| Compound | Functional | Remark | Estimated Tauc-plot optical bandgap [eV] |
|---|---|---|---|
| Al₁₉Sb₁₄Se₄₇Te₂₀ glass | ML-r2SCAN with HSE06's shift | a learned potential made the glass; this method failed a lab check | 1.23 |
| amorphous Ge85Ti15 oxynitride with 44% N | ML-r2SCAN with HSE06's shift | a learned potential made the glass; this method failed a lab check | 3.24 |
| 95La₂O₃-5Al₂O₃ glass (mol%) | ML-r2SCAN with HSE06's shift | a learned potential made the glass; this method failed a lab check | 4.91 |
| In₃₁Te₆₉ glass | ML-r2SCAN with HSE06's shift | a learned potential made the glass; this method failed a lab check | 0.85 |
| Si₀.₇W₀.₁Nb₀.₁La₀.₁O₀.₈N₀.₈₆₇ glass | ML-r2SCAN with HSE06's shift | a learned potential made the glass; this method failed a lab check | 3.47 |
| 62SiO₂-38TeO₂ glass (mol%) | ML-r2SCAN with HSE06's shift | a learned potential made the glass; this method failed a lab check | 3.94 |
| amorphous Ga84Al16 oxynitride with 6% N | ML-r2SCAN with HSE06's shift | a learned potential made the glass; this method failed a lab check | 3.43 |
| 77B₂O₃-23Al₂O₃ glass (mol%) | ML-r2SCAN with HSE06's shift | a learned potential made the glass; this method failed a lab check | 7.40 |
| Si₀.₇₈W₀.₂₂O₁.₉₉₅N₀.₁₅ glass | ML-r2SCAN with HSE06's shift | a learned potential made the glass; this method failed a lab check | 4.29 |
| 52ZrO₂-48TiO₂ glass (mol%) | ML-r2SCAN with HSE06's shift | a learned potential made the glass; this method failed a lab check | 4.23 |
| S₂₀Ge₁₇Se₆₃ glass | ML-r2SCAN with HSE06's shift | a learned potential made the glass; this method failed a lab check | 1.85 |
| S₁₇As₁₀Nb₇₃ glass | ML-r2SCAN with HSE06's shift | a learned potential made the glass; this method failed a lab check | 2.90 |
| Ti₄₁In₃₅S₂₄ glass | ML-r2SCAN with HSE06's shift | a learned potential made the glass; this method failed a lab check | 2.06 |
| 44.2La₂O₃-45PbO-10.9Y₂O₃ glass (mol%) | ML-r2SCAN with HSE06's shift | a learned potential made the glass; this method failed a lab check | 2.99 |
| amorphous P18As10Se64S8 | ML-r2SCAN with HSE06's shift | a learned potential made the glass; this method failed a lab check | 1.62 |
| amorphous Hf0.79Al0.11La0.1O1.07N0.55 | ML-r2SCAN with HSE06's shift | a learned potential made the glass; this method failed a lab check | 3.63 |
| amorphous Hf65Si35 oxynitride with 14% N | ML-r2SCAN with HSE06's shift | a learned potential made the glass; this method failed a lab check | 4.60 |
| 86.9Al₂O₃-13.1ZrO₂ glass (mol%) | ML-r2SCAN with HSE06's shift | a learned potential made the glass; this method failed a lab check | 5.70 |
| 70.1HfO₂-29.9P₂O₅ glass (mol%) | ML-r2SCAN with HSE06's shift | a learned potential made the glass; this method failed a lab check | 6.16 |
| amorphous Pb37La37Hf20Sr6 oxide | ML-r2SCAN with HSE06's shift | a learned potential made the glass; this method failed a lab check | 3.02 |
| amorphous Ge26Se54Te20 | ML-r2SCAN with HSE06's shift | a learned potential made the glass; this method failed a lab check | 1.28 |
| amorphous La55Cu24Si21 oxide | ML-r2SCAN with HSE06's shift | a learned potential made the glass; this method failed a lab check | 4.41 |
| 55.6SiO₂-17.9Al₂O₃-21GeO₂-5.6B₂O₃ glass (mol%) | ML-r2SCAN with HSE06's shift | a learned potential made the glass; this method failed a lab check | 5.57 |
| 83.7ZrO₂-16.3La₂O₃ glass (mol%) | ML-r2SCAN with HSE06's shift | a learned potential made the glass; this method failed a lab check | 5.18 |
| Mg₀.₈Ge₀.₂O₀.₇₀₃N₀.₃₃₁ glass | ML-r2SCAN with HSE06's shift | a learned potential made the glass; this method failed a lab check | 3.21 |
| amorphous Hf62Al29Si9 oxide | ML-r2SCAN with HSE06's shift | a learned potential made the glass; this method failed a lab check | 5.69 |
| 55.6HfO₂-23.5Al₂O₃-21SiO₂ glass (mol%) | ML-r2SCAN with HSE06's shift | a learned potential made the glass; this method failed a lab check | 5.84 |
| Ta₀.₈₉Nb₀.₁₁O₂.₀₇₅N₀.₂₈₃ glass | ML-r2SCAN with HSE06's shift | a learned potential made the glass; this method failed a lab check | 3.88 |
| P₄₃Ge₁₀Te₃₅S₁₂ glass | ML-r2SCAN with HSE06's shift | a learned potential made the glass; this method failed a lab check | 0.70 |
| 52.9TeO₂-23.5Nb₂O₅-23.5Ta₂O₅ glass (mol%) | ML-r2SCAN with HSE06's shift | a learned potential made the glass; this method failed a lab check | 3.90 |
| amorphous As27Ga13Te60 | ML-r2SCAN with HSE06's shift | a learned potential made the glass; this method failed a lab check | 0.73 |
| Ge₄₄As₁₆Se₂₀Te₂₀ glass | ML-r2SCAN with HSE06's shift | a learned potential made the glass; this method failed a lab check | 0.54 |